According to ML-DFT (r2SCAN), Ca<sub>12</sub>YGa<sub>2</sub>Cu<sub>10</sub>Pt<sub>3</sub>Au<sub>4</sub> [P4/mmm] has a unscreened plasma energy of free electrons of 3.8 eV.

According to ML-DFT (r2SCAN), Tb<sub>2</sub>Ru<sub>2</sub>B<sub>2</sub>O [Cmmm] has a unscreened plasma energy of free electrons of 3.3 eV.

At the ML-DFT (r2SCAN) level, CaAuPdPt<sub>2</sub> [I-4m2] shows a unscreened plasma energy of free electrons of 4.1 eV.

According to ML-DFT (r2SCAN), Ti<sub>2</sub>MnZnGa<sub>4</sub> [P4/mmm] has a unscreened plasma energy of free electrons of 3.4 eV.

According to ML-DFT (r2SCAN), RhNi<sub>2</sub>PtGe<sub>2</sub> [Pmc2<sub>1</sub>] has a unscreened plasma energy of free electrons of 2.9 eV.

At the ML-DFT (r2SCAN) level, Ru5GeSi4 [P4/mmm] shows a unscreened plasma energy of free electrons of 5.5 eV.

According to ML-DFT (r2SCAN), CaNb6Ag2 [P4/mmm] has a unscreened plasma energy of free electrons of 4.0 eV.

According to ML-DFT (r2SCAN), ScAuZn4 [P6/mmm] has a unscreened plasma energy of free electrons of 5.5 eV.

According to ML-r2SCAN+rVV10, CoPtSe4 [P2/m] has a unscreened plasma energy of free electrons of 3.6 eV.

According to ML-DFT (r2SCAN), BaPd2Ru10 [Fmmm] has a unscreened plasma energy of free electrons of 3.9 eV.

According to ML-DFT (r2SCAN), La<sub>3</sub>Cu<sub>8</sub>Bi [R3m] has a unscreened plasma energy of free electrons of 2.2 eV.

At the ML-DFT (r2SCAN) level, ErZrGePd2W7 [Pmmm] shows a unscreened plasma energy of free electrons of 3.6 eV.

At the ML-DFT (r2SCAN) level, Sc<sub>8</sub>SbTe<sub>3</sub>Ga<sub>3</sub> [R-3m] shows a unscreened plasma energy of free electrons of 1.8 eV.

According to ML-DFT (r2SCAN), Y<sub>3</sub>Ag<sub>3</sub>SbS<sub>8</sub> [R-3m] has a unscreened plasma energy of free electrons of 1.6 eV.

According to ML-DFT (r2SCAN), Mg<sub>2</sub>SrSn<sub>4</sub> [C2/c] has a unscreened plasma energy of free electrons of 3.1 eV.

At the ML-DFT (r2SCAN) level, Zr10MnInCo2B6P [P4/mmm] shows a unscreened plasma energy of free electrons of 2.3 eV.

According to ML-DFT (r2SCAN), Nb2Mg3Al [Cm] has a unscreened plasma energy of free electrons of 2.9 eV.

At the ML-DFT (r2SCAN) level, Pt4Si [Ccce] shows a unscreened plasma energy of free electrons of 5.3 eV.

According to ML-DFT (r2SCAN), SrNbAs2 [P63/mmc] has a unscreened plasma energy of free electrons of 2.7 eV.

According to ML-DFT (r2SCAN), Ti<sub>4</sub>AlC<sub>2</sub>P [P-6m2] has a unscreened plasma energy of free electrons of 3.7 eV.

At the ML-DFT (r2SCAN) level, Sr<sub>3</sub>Pd<sub>6</sub>As<sub>4</sub>P<sub>2</sub> [Immm] shows a unscreened plasma energy of free electrons of 3.6 eV.

According to ML-DFT (r2SCAN), HfRhAl<sub>4</sub> [F-43m] has a unscreened plasma energy of free electrons of 3.0 eV.

At the ML-DFT (r2SCAN) level, Au2TiNi [P4/mmm] shows a unscreened plasma energy of free electrons of 4.6 eV.

According to ML-DFT (r2SCAN), Y<sub>2</sub>BC<sub>2</sub> [I4/mmm] has a unscreened plasma energy of free electrons of 3.9 eV.

At the ML-DFT (r2SCAN) level, Zr2Nb5Ni6 [R-3m] shows a unscreened plasma energy of free electrons of 2.7 eV.

According to ML-DFT (r2SCAN), Mg<sub>2</sub>PdIn<sub>5</sub> [Cmcm] has a unscreened plasma energy of free electrons of 5.8 eV.

According to ML-DFT (r2SCAN), HfNiAuZn [I-4m2] has a unscreened plasma energy of free electrons of 3.5 eV.

At the ML-DFT (r2SCAN) level, Co<sub>4</sub>PtGa<sub>5</sub> [P4/mmm] shows a unscreened plasma energy of free electrons of 4.7 eV.

At the ML-DFT (r2SCAN) level, Ba<sub>2</sub>AlRh<sub>4</sub>B<sub>4</sub> [Fmmm] shows a unscreened plasma energy of free electrons of 2.7 eV.

At the ML-DFT (r2SCAN) level, Ba<sub>4</sub>Al<sub>3</sub>Zn<sub>8</sub>GaCu<sub>3</sub>Au [P4mm] shows a unscreened plasma energy of free electrons of 4.0 eV.

At the ML-DFT (r2SCAN) level, SrCaGa3 [Cmcm] shows a unscreened plasma energy of free electrons of 3.1 eV.

At the ML-DFT (r2SCAN) level, Ta<sub>4</sub>Ga<sub>3</sub> [C2/m] shows a unscreened plasma energy of free electrons of 3.4 eV.